Calculated results with some random noise added

| Compound | Symmetry | Case | Functional | Remark | Result |
|---|---|---|---|---|---|
| HfO2 | Pca21 | N_O-H_i pair | approximate HSE06 | the host may rearrange around N_O–H_i(+6); N_O–H_i(+6) may not be converged; the host may rearrange around N_O(+5); N_O(+5) may not be converged | binding energy (positive if they attract) (N_O(+5) + H_i(+1) → N_O–H_i(+6)) -0.64 eV |
| wurtzite GaN | - | P on N's site next to interstitial N | approximate HSE06 | - | 0/-1 thermodynamic level (from VBM) 2.3 eV |